| compound | symmetry | method | remark | predicted bandgap [eV] |
|---|---|---|---|---|
| IrFr4O4 | I4/m, no. 87 | ML-r2SCAN+rVV10 | - | 1.1 |
| Sm4TlCo4Ge6Ir2 | P3m1, no. 156 | ML-r²SCAN | 4f levels left out | 0.0 |
| Ni18Mg9Ba12Sb15P4 | R3, no. 146 | ML-r²SCAN | - | 0.0 |
| Rh8Co2CdZnS16 | Cc, no. 9 | ML-r²SCAN | - | 0.5 |
| Li3LaP2O8 | C2/m, no. 12 | ML-r²SCAN | - | 5.2 |
| AlLaLu | P4mm, no. 99 | ML-r²SCAN | - | 0.0 |
| Ta5Ge | Cmmm | ML-DFT-LDA | - | 0.0 |
| TiRh11 | P-3m1 | ML-r²SCAN | - | 0.0 |
| Cu2B2TeS3 | C2, no. 5 | ML-r²SCAN | - | 1.4 |
| Al2Pd2La | Cmmm, no. 65 | ML-r2SCAN+rVV10 | - | 0.0 |
| Zn2HgSi3As6 | I212121, no. 24 | ML-r2SCANh | - | 1.6 |
| LiK2F8 | P-31m, no. 162 | ML-r²SCAN | - | 1.3 |
| LiVF4 | C2/c | ML-r2SCAN+U | - | 1.7 |
| BeCuSb4Pb2O10 | P3m1, no. 156 | ML-r²SCAN | - | 0.8 |
| Dy3Y2S7 | P4bm | ML-r²SCAN | 4f levels left out | 0.0 |
| Al3MgSr4 | P4/mmm, no. 123 | ML-r²SCAN | - | 0.0 |
| Zn9Ag2La | R-3m, no. 166 | ML-r²SCAN | - | 0.0 |
| Au5Pd5Cr2 | Pm, no. 6 | ML-r²SCAN | - | 0.0 |
| Bi2RhCo | P-3m1, no. 164 | ML-r²SCAN | - | 0.0 |
| Pt2W2V3C4 | P-31m, no. 162 | ML-r²SCAN | - | 0.0 |
| NbAg3I2F6 | C2/m, no. 12 | ML-r²SCAN | - | 2.2 |
| RhPd2Ba3 | I4mm, no. 107 | ML-r²SCAN | - | 0.0 |
| Ru2Ti3Si3 | Cmcm, no. 63 | ML-r²SCAN | - | 0.0 |
| Y2Ir2Al | Immm | ML-r²SCAN | - | 0.0 |
| AgCo3Sr3KO | P21/c, no. 14 | ML-r²SCAN | - | 0.0 |
| UMnC2 | P4/nmm | ML-r²SCAN | - | 0.0 |
| C3H4F8O4 | P-1, no. 2 | ML-r2SCAN+rVV10 | - | 6.7 |
| PdNa2F4 | P21/c, no. 14 | ML-r²SCAN | - | 1.8 |
| Cd3Y | Cmcm, no. 63 | ML-r²SCAN | - | 0.0 |
| W2PbCaO8 | P21, no. 4 | ML-r²SCAN | - | 3.7 |
| Ti2Nb6Cr | C2/m, no. 12 | ML-r²SCAN | - | 0.0 |
| HfW | P63mc | ML-r2SCAN+rVV10 | - | 0.0 |